Values estimated by a neural network for materials that may not exist (not first-principles results)

1. Y2GaSn in Fm-3m, Ga and Sn on each other's sites, charge: 0: ML-DFT-r2SCAN energy to exchange two nearby atoms 0.04 eV